Machine-learning estimates, not calculations

| compound | method | remark | work of separation [J/m²] |
|---|---|---|---|
| PbTe(100) [Fm-3m] covered by TaON(100) [P21/c] | ML-estimated r²SCAN+rVV10 | - | 0.46 |
| Pm-3m CoAl(110) on Pnma La2TiO5(001) | ML-estimated r²SCAN+rVV10 | this method failed a lab check: work of separation | 1.63 |
| CoAl(110)/B-terminated HfB2(0001) (aluminium diboride type) interface | ML-estimated r²SCAN+rVV10 | this method has passed no lab check, and failed one on pairs that react | 4.53 |
| CaMg2Sb2(0001) [P-3m1] covered by TiB2(10-11) [P6/mmm] | ML-estimated r²SCAN+rVV10 | this method failed a lab check: work of separation | 1.45 |
| PtTe2(0001) [P-3m1] covered by MnPd(001) [P4/mmm] | ML-estimated r²SCAN+rVV10 | - | 1.78 |
| NaF(100) [Fm-3m] covered by AuZn(111) [Pm-3m] | ML-estimated r²SCAN+rVV10 | this method failed a lab check: work of separation | 0.51 |
| Ir2Si(001) [Pnma] covered by Be(0001) [P63/mmc] | ML-estimated r²SCAN+rVV10 | - | 3.7 |
| Re(10-10) [P63/mmc] covered by ZrN(100) [Fm-3m] | ML-estimated r²SCAN+rVV10 | - | 3.21 |
| I4/mmm In(101) on I-42d CuAlTe2(110) | ML-estimated r²SCAN+rVV10 | this method failed a lab check: work of separation | 0.57 |
| SrZnO2(001) [Pnma] covered by Gd3BiO3(001) [C2/m] | ML-estimated r²SCAN+rVV10 | - | 1.28 |
| Be(0001)/TiO2-terminated BaTiO3(001) (cubic perovskite type) interface | ML-estimated r²SCAN+rVV10 | this method failed a lab check: a work of adhesion's change between two substrates | 1.31 |
| In(001) [I4/mmm] covered by Ta2N(10-10) [P-31m] | ML-estimated r²SCAN+rVV10 | - | 2.32 |
| SnO2(100) [P42/mnm] covered by HoN(100) [Fm-3m] | ML-estimated r²SCAN+rVV10 | - | 1.06 |
| Pt3Ge(211) [I4/mcm] covered by PdCoO2(01-12) [R-3m] | ML-estimated r²SCAN+rVV10 | - | 1.94 |
| SrTl(110) [Pm-3m] covered by SrRuO3(010) [Pnma] | ML-estimated r²SCAN+rVV10 | - | 2.2 |
| P-6m2 ZrTe(11-20) on R-3m Ca2AsI(0001) | ML-estimated r²SCAN+rVV10 | this method failed a lab check: work of separation | 0.46 |
| TaB2(10-12) [P6/mmm] covered by TiB2(10-12) [P6/mmm] | ML-estimated r²SCAN+rVV10 | - | 7.16 |
| Bi(0001) on TiO2-ended SrTiO3(001) (cubic perovskite structure) | ML-estimated r²SCAN+rVV10 | this method failed a lab check: a work of adhesion's change between two substrates | 0.41 |
| CaTi2O4(001) [Cmcm] covered by TaN(10-10) [P-6m2] | ML-estimated r²SCAN+rVV10 | - | 2.14 |
| BaAg5(0001) [P6/mmm] covered by LaGa2(0001) [P6/mmm] | ML-estimated r²SCAN+rVV10 | - | 1.82 |
| Nb2B3(010) [Cmcm] covered by ThIr5(11-21) [P6/mmm] | ML-estimated r²SCAN+rVV10 | - | 4.98 |
| SnF3(100) [Fm-3m] covered by TaC(100) [Fm-3m] | ML-estimated r²SCAN+rVV10 | this method failed a lab check: work of separation | 1.05 |
| SrZn2As2(0001) [P-3m1] covered by YSF(0001) [P63/mmc] | ML-estimated r²SCAN+rVV10 | - | 0.81 |
| BaI2(100) [Pnma] covered by CaHCl(001) [P4/nmm] | ML-estimated r²SCAN+rVV10 | - | 0.2 |
| Pm(0001) [P63/mmc] covered by V6C5(0001) [P3112] | ML-estimated r²SCAN+rVV10 | - | 3.95 |
| Al(100) [Fm-3m] covered by YbSi2(11-21) [P6/mmm] | ML-estimated r²SCAN+rVV10 | - | 1.82 |
| Be(0001)/HfO2(001) (baddeleyite structure) interface | ML-estimated r²SCAN+rVV10 | this method failed a lab check: a work of adhesion's change between two substrates | 1.31 |
| HfMo2(100) [Fd-3m] covered by TaN(10-11) [P-62m] | ML-estimated r²SCAN+rVV10 | - | 4.42 |
| CaMoO4(001) [I41/a] covered by TmAu(110) [Pm-3m] | ML-estimated r²SCAN+rVV10 | this method failed a lab check: work of separation | 1.58 |
| InN(0001)A [P63mc] covered by RbErO2(0001) [R-3m] | ML-estimated r²SCAN+rVV10 | - | 0.62 |
| Sr(001)/B-terminated VB2(0001) (aluminium diboride type) interface | ML-estimated r²SCAN+rVV10 | this method has passed no lab check, and failed one on pairs that react | 2.61 |
| Sc2O2S(0001) [P63/mmc] covered by SrPd5(0001) [P6/mmm] | ML-estimated r²SCAN+rVV10 | this method failed a lab check: work of separation | 1.06 |